Machine-learning estimates, not calculations

{"formula": "Nb3Te4(10-10) [P63/m]/KF(100) [Fm-3m] interface", "xc": "ML-predicted r²SCAN+rVV10", "remark": "this method failed a lab check: work of separation", "work per unit area to separate the interface into two free surfaces [J/m^2]": 0.71}
{"formula": "Pd3B(110) [Pnma]/AuBr(001) [P42/ncm] interface", "xc": "ML-predicted r²SCAN+rVV10", "remark": "this method failed a lab check: work of separation", "work per unit area to separate the interface into two free surfaces [J/m^2]": 0.72}
{"formula": "ZrB2(10-11) [P6/mmm]/KCl(100) [Fm-3m] interface", "xc": "ML-predicted r²SCAN+rVV10", "remark": "this method failed a lab check: work of separation", "work per unit area to separate the interface into two free surfaces [J/m^2]": 0.45}
{"formula": "SiSe2(010) [Ibam]/AlAs(110) [F-43m] interface", "xc": "ML-predicted r²SCAN+rVV10", "work per unit area to separate the interface into two free surfaces [J/m^2]": 0.19}
{"formula": "NiTe2(0001) [P-3m1]/GeSb2Te4(0001) [R-3m] interface", "xc": "ML-predicted r²SCAN+rVV10", "remark": "this method failed a lab check: work of separation", "work per unit area to separate the interface into two free surfaces [J/m^2]": 0.3}
{"formula": "I41/amd Sn(100) on P4/nmm BaHI(001)", "xc": "ML-predicted r²SCAN+rVV10", "remark": "this method failed a lab check: work of separation", "work per unit area to separate the interface into two free surfaces [J/m^2]": 0.25}
{"formula": "Pm-3m ZrIr3(111) on R-3m Cs2O(0001)", "xc": "ML-predicted r²SCAN+rVV10", "remark": "this method failed a lab check: work of separation", "work per unit area to separate the interface into two free surfaces [J/m^2]": 0.69}
{"formula": "Tm(0001) [P63/mmc]/Cr3Si(111) [Pm-3n] interface", "xc": "ML-predicted r²SCAN+rVV10", "work per unit area to separate the interface into two free surfaces [J/m^2]": 3.86}
{"formula": "Cu3Al(021) [Pmmn]/BaO2(001) [I4/mmm] interface", "xc": "ML-predicted r²SCAN+rVV10", "remark": "this method failed a lab check: work of separation", "work per unit area to separate the interface into two free surfaces [J/m^2]": 1.48}
{"formula": "TmAu(100) [Pm-3m]/Ta2C(0001) [P-3m1] interface", "xc": "ML-predicted r²SCAN+rVV10", "work per unit area to separate the interface into two free surfaces [J/m^2]": 3.71}
{"formula": "BaAg5(0001) [P6/mmm]/Sr3SiO(010) [Pnma] interface", "xc": "ML-predicted r²SCAN+rVV10", "remark": "this method failed a lab check: work of separation", "work per unit area to separate the interface into two free surfaces [J/m^2]": 1.03}
{"formula": "HoRh(110) [Pm-3m]/NbP(001) [I41md] interface", "xc": "ML-predicted r²SCAN+rVV10", "work per unit area to separate the interface into two free surfaces [J/m^2]": 3.51}
{"formula": "P21 HfZrO4(10-2) [ferroelectric hafnia (210)] on Pna21 CdP2(100)", "xc": "ML-predicted r²SCAN+rVV10", "work per unit area to separate the interface into two free surfaces [J/m^2]": 1.17}
{"formula": "Zn(0001) on KCl(110) (rock salt structure)", "xc": "ML-predicted r²SCAN+rVV10", "remark": "this method failed a lab check: a work of adhesion's change between two substrates", "reversible work per unit area to separate the interface into two free surfaces [J/m^2]": 0.37}
{"formula": "Cu(111)/Ta2Si(112) (CuAl2 type) interface", "xc": "ML-predicted r²SCAN+rVV10", "remark": "this method has passed no lab check, and failed one on pairs that react", "reversible work per unit area to separate the interface into two free surfaces [J/m^2]": 3.53}
{"formula": "P63/mmc Ru(10-10) on C2/m Ni3Sn4(100)", "xc": "ML-predicted r²SCAN+rVV10", "work per unit area to separate the interface into two free surfaces [J/m^2]": 3.7}
{"formula": "Ni3S2(10-11) [R32]/MoS2(0001) [R3m] interface", "xc": "ML-predicted r²SCAN+rVV10", "remark": "this method failed a lab check: work of separation", "work per unit area to separate the interface into two free surfaces [J/m^2]": 0.51}
{"formula": "Mo(100) [Im-3m]/LaSn3(100) [Pm-3m] interface", "xc": "ML-predicted r²SCAN+rVV10", "work per unit area to separate the interface into two free surfaces [J/m^2]": 3.2}
{"formula": "R-3m CuCrO2(1-102) on Fd-3m Mg2GeO4(110)", "xc": "ML-predicted r²SCAN+rVV10", "work per unit area to separate the interface into two free surfaces [J/m^2]": 1.05}
{"formula": "SrSnO3(010) [Pnma]/SrTiO3(110) [Pm-3m] interface", "xc": "ML-predicted r²SCAN+rVV10", "work per unit area to separate the interface into two free surfaces [J/m^2]": 1.51}
{"formula": "P63/mmc Ti2GaC(0001) on P63/mmc SrIn2P2(0001)", "xc": "ML-predicted r²SCAN+rVV10", "remark": "this method failed a lab check: work of separation", "work per unit area to separate the interface into two free surfaces [J/m^2]": 3.14}
{"formula": "TaRu(111) [P4/mmm]/BaCu2S2(100) [Pnma] interface", "xc": "ML-predicted r²SCAN+rVV10", "remark": "this method failed a lab check: work of separation", "work per unit area to separate the interface into two free surfaces [J/m^2]": 3.39}
{"formula": "BP(100) [F-43m]/Al4C3(0001) [R-3m] interface", "xc": "ML-predicted r²SCAN+rVV10", "work per unit area to separate the interface into two free surfaces [J/m^2]": 2.03}
{"formula": "Fm-3m Pt(111) on C2/c V2Se9(110)", "xc": "ML-predicted r²SCAN+rVV10", "remark": "this method failed a lab check: work of separation", "work per unit area to separate the interface into two free surfaces [J/m^2]": 1.51}
{"formula": "ZrRu(100) [Pm-3m]/RbLaSe2(0001) [R-3m] interface", "xc": "ML-predicted r²SCAN+rVV10", "remark": "this method failed a lab check: work of separation", "work per unit area to separate the interface into two free surfaces [J/m^2]": 0.4}
{"formula": "Bi(0001)/BeO(10−10) (wurtzite type) interface", "xc": "ML-predicted r²SCAN+rVV10", "remark": "this method failed a lab check: a work of adhesion's change between two substrates", "reversible work per unit area to separate the interface into two free surfaces [J/m^2]": 0.28}
{"formula": "P63mc MgTe(11-20) on R3c BiAlO3(11-20)", "xc": "ML-predicted r²SCAN+rVV10", "work per unit area to separate the interface into two free surfaces [J/m^2]": 0.99}
{"formula": "AuSn(0001) [P63/mmc]/MnBi(10-10) [P63/mmc] interface", "xc": "ML-predicted r²SCAN+rVV10", "work per unit area to separate the interface into two free surfaces [J/m^2]": 1.55}
{"formula": "Dy(10-11) [P63/mmc]/BN(110) [F-43m] interface", "xc": "ML-predicted r²SCAN+rVV10", "remark": "this method failed a lab check: work of separation", "work per unit area to separate the interface into two free surfaces [J/m^2]": 2.43}
{"formula": "Ni2B(110) [I4/mcm]/V(110) [Im-3m] interface", "xc": "ML-predicted r²SCAN+rVV10", "work per unit area to separate the interface into two free surfaces [J/m^2]": 5.14}
{"formula": "Fm-3m TaN(100) on Cmcm TaB(111)", "xc": "ML-predicted r²SCAN+rVV10", "work per unit area to separate the interface into two free surfaces [J/m^2]": 3.59}
{"formula": "CuCrO2(1-102) [R-3m]/Mg2NF(001) [I41/amd] interface", "xc": "ML-predicted r²SCAN+rVV10", "work per unit area to separate the interface into two free surfaces [J/m^2]": 1.58}